{"formula": "(001)-oriented Cu3CsTe2 surface", "sg": "C2/m", "xc": "ML-r2SCAN+rVV10", "ionization potential [eV]": 1.53}
{"formula": "ZrZn14Ge3Pt15", "sg": "Pmc21", "xc": "ML-r²SCAN", "plasma frequency [eV]": 3.89}
{"formula": "Ga2MgH2F6", "sg": "P-3m1", "xc": "ML-r2SCAN+rVV10", "mean electron effective mass [electron masses]": 0.63}
{"formula": "Zr in Co at 550 K", "xc": "ML-r²SCAN", "free energy of segregation to grain boundaries [eV]": -1.00}
{"formula": "In0.625Ga0.375As0.6875P0.3125/GaSb on InP(001)", "xc": "ML-HSE06 + spin-orbit coupling", "remark": "this method failed a lab check", "hole barrier from the first layer into the second [eV]": -0.92}
{"formula": "(100)-oriented Ba5GeN2 surface", "sg": "Pm", "xc": "ML-r²SCAN", "work function [eV]": 2.09}
{"formula": "Al2Mg2O5", "sg": "C2/m", "xc": "ML-r²SCAN", "electronic permittivity by r2SCAN": 2.93}
{"formula": "cubic PbS(100) on top of trigonal BaMg2Sb2(0001)", "xc": "ML-r2SCAN+rVV10 with HSE06 band edges", "valence offset (film less substrate) [eV]": -0.26}
{"formula": "MgTe2O5", "sg": "Pbcn", "case": "O(i) center", "xc": "ML-r2SCAN with HSE06 band edges", "remark": "further charges may be stable", "transition level above valence band (0/-1) [eV]": 1.11}
{"formula": "Al3CrLa2", "sg": "R-3m", "xc": "ML-r²SCAN", "resistivity at 300 K [μΩ cm]": 64}
{"formula": "Ca3Zn3(VO4)4", "sg": "P21/c", "xc": "ML-HSE06", "electronic permittivity": 3.55}
{"formula": "LiInSe2", "sg": "Pna21", "case": "Co on Li's site", "xc": "ML-r2SCAN+rVV10 with HSE06 band edges", "remark": "further charges may be stable", "transition level above valence band (+1/0) [eV]": 1.88}
{"formula": "a-P0.4Si0.31Al0.29O1.76N0.2", "xc": "ML-r2SCAN+rVV10", "remark": "a learned potential made the glass", "formation energy [eV/atom]": -2.60}
{"formula": "CuLi2RbSe2", "sg": "I4/mmm", "xc": "ML-r²SCAN", "electronic permittivity by r2SCAN": 4.34}
{"formula": "In2Mo2TiO2", "sg": "Imm2", "xc": "ML-r²SCAN", "bulk modulus [GPa]": 129}
{"formula": "AlAu6Si", "sg": "Pmc21", "xc": "ML-r²SCAN", "predicted band gap [eV]": 0.00}